ML-r²SCAN+rVV10 predicts that Amm2 BaTiO3(010) on Pmmn Cu3Al(021), fit 2 (remark: this method failed a lab check) has a work per unit area to separate the interface into two free surfaces of 1.34 J/m². ML-r²SCAN+rVV10 predicts that the NaCl-type ThP(100)/tetragonal MoSi2(101) interface (remark: this method failed a lab check) has a work per unit area to separate the interface into two free surfaces of 2.09 J/m². ML-r²SCAN+rVV10 gives the MAX-phase Zr2InN(0001)/chalcopyrite MgGeAs2(110) interface, lattice match 3 (remark: this method failed a lab check) a work per unit area to separate the interface into two free surfaces of 3.01 J/m². ML-r²SCAN+rVV10 gives P63/mmc La(0001) on I222 Ag2BaSnSe4(010) (remark: this method failed a lab check) a work per unit area to separate the interface into two free surfaces of 2.14 J/m².